Rough figures, taken from calculations and perturbed at random.

Using approximate r²SCAN, we find that the segregation energy (from the interior of Si) for Sn substituting for Si at the interface between GaP and the Si(001) substrate (sheet concentration of 0.84×10¹⁴ atoms/cm²) is about -0.15 eV.
The predicted transition level above valence band (+1/0) for F on O's site next to Y on Zr's site in HfZrO4 (Pc, an ordered alloy), using approximate PBE0, is 0.86 eV.
The energy relative to the main interface site (in place of Si, in the third atomic layer of Si) obtained with approximate r²SCAN for Sb in place of Ge or Si at the interface of Si0.5Ge0.5 on Si(111) (1.95×10¹⁴ per cm²) (remark: the alloy is an ordered stand-in) is 0.02 eV.
We consider the junction between SrSn0.5Ti0.5O3 and LaGa0.5In0.5O3 on a (001) KTaO3 substrate (remark: this method failed a lab check: barrier for electrons), for which the approximate dielectric-dependent hybrid + SOC electron barrier from the first layer into the second is 0.26 eV.
Within approximate HSE06, the binding energy (positive if they attract) (between neutral defects) for the lanthanum–vacancy complex (La_Zr–V_O) in zircon (ZrSiO4) comes to about 3.40 eV.
The approximate r²SCAN+rVV10 result for the unrelaxed work of separation of zirconium nitride chloride monolayer in contact with niobium(100) (remark: the sheet didn't stay whole) is 1.21 J/m².
With the approximate r²SCAN functional, the top of the highest hop in which the guest moves for migration of the N_O–V_O pair in garnet Y3Al5O12 (Ia-3d, #230, singly positive) works out to about 1.51 eV.
The approximate r²SCAN+rVV10 with HSE06 band edges value of the electron barrier from the lower sheet into the upper for a bilayer with PtSeS on top of tungsten disulfide is -0.75 eV.
For the top of the highest hop in which the guest moves of Ag migration by the vacancy mechanism in CoSi2 (Fm-3m, fluorite-type, on Co's site, paired with a vacancy of Co), approximate r²SCAN yields about 2.08 eV.
With the approximate HSE06 functional, the migration barrier (along [0 0 1]) for H_i migration in rutile GeO2 (P42/mnm, #136, singly positive) works out to about 0.63 eV.
Density functional theory with approximate HSE06 puts the binding energy (positive if they attract) (Fermi level at the valence band's top) for the beryllium–carbon complex (Be_B–C_B) in h-BN (P63/mmc, #194) at 0.58 eV.
The approximate r²SCAN+rVV10 with HSE06 band edges conduction offset (film less substrate) for the orthorhombic molybdenum trioxide (100)/tetragonal Sm2O2Te(102) heterointerface (remark: 4f levels left out) is about -0.8 eV.
For the migration barrier (within the (0 0 1) plane) of migration of the Cl_O–V_O pair in tetragonal SnO (P4/nmm, #129, singly positive), approximate HSE06 yields 1.34 eV.
For Al substituting for Ge or Si at the Si0.5Ge0.5/Si(111) heterointerface (sheet concentration of 1.95×10¹⁴ atoms/cm²) (remark: the alloy is an ordered stand-in), the approximate r²SCAN segregation energy (from the interior of Si) is about -0.3 eV.
Approximate r²SCAN puts the shift of the band offsets (Al0.25Ga0.75N less GaN) for the Mn-for-Al or Mn-for-Ga substitution at the heterointerface of Al0.25Ga0.75N on (0001)-oriented GaN (sheet concentration of 2.85×10¹⁴ atoms/cm²) at about 0.12 eV.
